Estimated by a model fitted to DFT

orthorhombic Ir3Si4(100) on top of tetragonal AlGaAs2(001) [zincblende (100)] by ML-estimated r2SCAN+rVV10 (remark: this method failed a lab check: work of separation) => W_sep 1.9 J/m^2
orthorhombic Cu3Sn(001) on top of cubic strontium titanate (100) by ML-estimated r2SCAN+rVV10 (remark: this method failed a lab check: work of separation) => W_sep 0.7 J/m^2
Mn5Si3-type Y5Si3(0001) on top of cubic barium fluoride (111) by ML-estimated r2SCAN+rVV10 (remark: this method failed a lab check: work of separation) => W_sep 0.9 J/m^2
fcc aluminum(111) on top of bcc molybdenum(111) by ML-estimated r2SCAN+rVV10 => W_sep 4.3 J/m^2
rhombohedral PdCoO2(0001) on top of hexagonal Ru7B3(0001) by ML-estimated r2SCAN+rVV10 => W_sep 4.8 J/m^2
cubic lanthanum antimonide (100) on top of orthorhombic aluminum tantalate (010) by ML-estimated r2SCAN+rVV10 (remark: this method failed a lab check: work of separation) => W_sep 1.6 J/m^2
rock salt-type calcium oxide (110)–iridium(111) interface by ML-estimated r2SCAN+rVV10 (remark: this method failed a lab check: a work of adhesion's change between two substrates) => W_sep 1.7 J/m^2
cubic silicon(100) on top of orthorhombic barium carbonate (101) by ML-estimated r2SCAN+rVV10 => W_sep 0.9 J/m^2